These calculated values have been blurred a little, so none is exact

approximate HSE06 predicts that the Lu_Hf–Lu_Hf center in monoclinic hafnia (remark: the host may rearrange around Lu_Hf–Lu_Hf(+1); a lower state of Lu_Hf–Lu_Hf(+1) may be missing) has a binding energy (positive if they attract) (Lu_Hf(0) + Lu_Hf(+1) → Lu_Hf–Lu_Hf(+1)) of 1.58 eV.